compound & symmetry & functional & zero-frequency electronic birefringence Δn(0) \\
\hline
CoF$_6$La & P$\bar{1}$ & ML-r²SCAN+U shifted to the HSE06 gap & 0.057 \\